LaNiGa (C2/m) by ML-r2SCAN meta-GGA => second-order elastic constant C11 105 GPa